# A fitted model's guesses (not calculations)

Q: What does ML-r²SCAN+rVV10 give for the PtNa3Bi (210) surface (P42/mnm)?
A: The work function is 2.8 eV.

Task: estimate the ML model of a learned potential result for amorphous As10Sb3Se87.
Answer: density 4.2 g/cm³

Q: What does ML-HSE06 hybrid DFT give for CuSrCr2O8 (R-3)?
A: The estimated band gap is 2.8 eV.

Q: What does ML-r²SCAN+rVV10 give for Tl2ThS3 (C2/m)?
A: The mean lattice thermal conductivity with one isotope of each element at 300 K by the Boltzmann equation in r2SCAN is 0.9 W/(m K).